formula  functional  remark  electron barrier [eV]
Ho on top of ZnO(0001)  ML-r2SCAN with HSE06 band edges  this method failed a lab check; 4f levels left out  0.11